# Estimates from a network trained on simulations (not first-principles results)

Compound & Space group & Functional & k-linear conduction-band spin-splitting coefficient [eV Å] \\
\hline
Zn5(PO4)3F & P2/c & ML-r2SCAN+SOC & 0.0000 \\
NbLa$_{4}$K$_{2}$SbO$_{12}$ & C2/m & ML-r2SCAN+SOC & 0.0000 \\
Ba$_2$O$_6$PoTh & No. 148 & ML-r2SCAN+SOC & 0.0000 \\
BiInS3O12 & C2/c & ML-r2SCAN+SOC & 0.0000 \\
Cs2InF5 & Pnma & ML-r2SCAN+SOC & 0.0000 \\
LuSCl & Pmmn & ML-r2SCAN+SOC & 0.0000 \\
K$_{5}$FrBr$_{6}$ & C2/m & ML-r2SCAN+SOC & 0.0000 \\
Mo$_{7}$K$_{16}$O$_{29}$ & Pm & ML-r2SCAN+SOC & 0.0520 \\
Mg$_{3}$Zn$_{2}$Si$_{5}$Ag$_{10}$Te$_{20}$ & P1 & ML-r2SCAN+SOC & 0.1558 \\
Mo$_{2}$SCl$_{8}$O & Imma & ML-r2SCAN+SOC & 0.0000 \\
C$_{14}$H$_{18}$Br$_{4}$Te$_{2}$ & P$\bar{1}$ & ML-r2SCAN+SOC & 0.0000 \\
Cd$_{2}$Hg$_{2}$MnTe$_{5}$ & C2/c & ML-r2SCAN+SOC & 0.0000 \\
Ag2MgSnTe4 & I-4 & ML-r2SCAN+SOC & 0.1374 \\
ordered Cd$_{0.5}$Zn$_{0.5}$Se & Cm & ML-r2SCAN+SOC & 0.0777 \\
Ca4AsBr5 & C2/m & ML-r2SCAN+SOC & 0.0000 \\
Cd$_{2}$CaLi$_{6}$Cl$_{12}$ & I$\bar{4}$2d & ML-r2SCAN+SOC & 0.0583 \\